HgVF6 (R-3), at 300 K by ML-r2SCAN+U → heat capacity weighted anharmonic linewidth percent of frequency 7.64
AgPt2P3 (P21/c), temperature: 300 K by ML-r2SCAN meta-GGA → heat capacity weighted anharmonic linewidth percent of frequency 1.06
Zn3Sc4O9 (R-3), temperature: 300 K by ML-r2SCAN meta-GGA → heat capacity weighted anharmonic linewidth percent of frequency 2.57
ZrNCl (R-3m), at 300 K by ML-r2SCAN+rVV10 → heat capacity weighted anharmonic linewidth percent of frequency 1.07